A machine-learned model estimated all of the following values to approximate the stated functional; they are not calculations or measurements. Some random noise has been added.

Our ML-predicted DFT (r2SCAN) estimate of the segregation energy (minimum dopant energy over interface sites minus its energy within the semiconductor) for substitutional carbon on the Si site at the silicon(111) face beneath a layer of lutetium (hcp) (remark: an idealized interface) is -0.3 eV.
When the silver interstitial at the junction of vanadium digermanide and silicon(111) (remark: an idealized interface) is treated with ML-predicted DFT (r2SCAN), the interfacial segregation energy (energy at the preferred interface site, taking the semiconductor interior as zero) is -1.96 eV.
Estimated interface segregation energy (lowest-energy interface site minus semiconductor bulk site) for an interface between dimolybdenum carbide and SiGe(001) containing sulfur at an interstitial site (remark: an idealized interface) (ML-predicted DFT (r2SCAN)): -2.03 eV.
Method: ML-predicted DFT (r2SCAN); property: interface segregation energy (lowest-energy interface site minus semiconductor bulk site); structure: an interface between a-Ti0.6Zn0.4O1.6 and SiGe(001) containing one palladium atom in an interstitial position (remark: an idealized interface; a learned potential made the glass); value: -1.0 eV.
Our ML-predicted DFT (r2SCAN) estimate of the solute segregation energy (energy with the dopant at its preferred interface site less that with it in the semiconductor) for a single bismuth atom replacing Si at an interface site in the lithium/SiGe(001) stack (remark: an idealized interface) is -1.4 eV.
Evaluating the solute segregation energy (energy with the dopant at its preferred interface site less that with it in the semiconductor) for a single chlorine interstitial at the plane of contact between scandium monosilicide (CrB type) and SiGe(001) (remark: an idealized interface) with ML-predicted DFT (r2SCAN) gives -3.3 eV.
The short answer is that the ML-predicted DFT (r2SCAN) interface segregation energy (referenced to the dopant inside the semiconductor, negative if the best interface site attracts it) for an extra chlorine atom between lattice sites at the interface between ruthenium (hcp) and silicon(111) (remark: an idealized interface) is -3.0 eV.
ML-predicted DFT (r2SCAN) minimum segregation energy (interface minus semiconductor interior, at the most favourable site) for Ni4B3 on silicon(001) with tellurium substituting for Si at the interface (remark: an idealized interface): -1.2 eV.
For the Zn_i defect at the interface between scandium monogermanide (CrB type) and SiGe(001) (remark: an idealized interface), we find the ML-predicted DFT (r2SCAN) segregation energy (final minus initial energy as the dopant leaves the semiconductor interior for the best interface site) to be about -0.7 eV.
Method: ML-predicted DFT (r2SCAN); property: energy of segregation (dopant at the optimal interface site minus dopant in the semiconductor); structure: an interface between Nb3Pt and silicon(001) containing an interstitial hydrogen atom (remark: an idealized interface); value: -1.8 eV.
Method: ML-predicted DFT (r2SCAN); property: segregation energy per atom (most stable interface position minus a position inside the semiconductor); structure: one hafnium atom in an interstitial position at the germanium(001) face beneath a layer of tin (remark: an idealized interface); value: -2.2 eV.
For an extra hafnium atom between lattice sites at the silicon(111) face beneath a layer of V3Pt (remark: an idealized interface), we find the ML-predicted DFT (r2SCAN) segregation energy per dopant atom to be -2.27 eV.
For the best-site segregation energy of a single cobalt interstitial at the interface of silicon(110) with an overlayer of vanadium (bcc) (remark: an idealized interface), ML-predicted DFT (r2SCAN) yields -1.9 eV.
This section concerns magnesium occupying one Si site at the lutetium/silicon(110) interface (remark: an idealized interface), whose segregation energy per atom (most stable interface position minus a position inside the semiconductor) in ML-predicted DFT (r2SCAN) is -2.38 eV.
Here the bulk-to-interface segregation energy for copper at an interstitial site in the interfacial region of beryllium (hcp)/silicon(110) (remark: an idealized interface) is given by ML-predicted DFT (r2SCAN) as -1.3 eV.
The ML-predicted DFT (r2SCAN) functional places the interface segregation energy (lowest-energy interface site minus semiconductor bulk site) for a single indium atom replacing Si at the silicon(001) face beneath a layer of Ni4B3 (remark: an idealized interface) at -1.17 eV.
Our ML-predicted DFT (r2SCAN) estimate of the interface segregation energy (lowest-energy interface site minus semiconductor bulk site) for substitutional phosphorus at the interface of Au3Zn on silicon(111) (remark: an idealized interface) is -0.95 eV.
